Estimates, from a fitted model

Columns: ML-estimated bulk modulus B [GPa]; ML-estimated highest phonon frequency [cm⁻¹]; ML-estimated enthalpy of formation [eV/atom]; ML-estimated linear thermal expansion coefficient [10⁻⁶ K⁻¹]
Mg1 O6 Ru1 Sr2: 150, 749, -2.42, 11
Fe₀.₉₄Mn₀.₀₆Si: 187, 459, -0.37, 11
TiAu1.32Pt0.68: 183, 227, -0.60, 12
Bi1 Li1 O14 S4: 32.2, 1306, -1.49, 18
Dy1 S3 Sm1: 82, 332, -2.34, 12
Nb3Au0.86Rh0.14: 205, 253, -0.13, 8
As1 Mo2: 209, 314, -0.18, 9
zinc dihydride: 23.2, 1785, 0.04, 23
Eu1 S7 Sb2 Tb2: 57, 343, -1.51, 12
InBa₀.₁₂Ca₀.₂₈Co₁.₄O₄: 193, 674, -1.77, 9
Mg1 S2 Se1 W1: 70, 426, -1.03, 9
Ir1 Na1 Sb1: 58, 248, -0.33, 19
Sn1 V1 Zr1: 114, 269, -0.47, 10
Ga₀.₈₁Te₀.₁₉F₃.₁: 34.5, 688, -2.66, 19
Be₃Al₁.₉₈Cr₀.₀₂Si₆O₁₈: 177, 1207, -3.18, -0.2
Au1 Cr1 Ru1: 193, 244, 0.05, 10